Approximate values from a learned model for real and hypothetical materials (not first-principles results).

C14H12F2CaO6 (space group P21/c, No. 14) | ML-r²SCAN+rVV10 | estimated volume deformation potential of the minimum direct band gap: 0.98 eV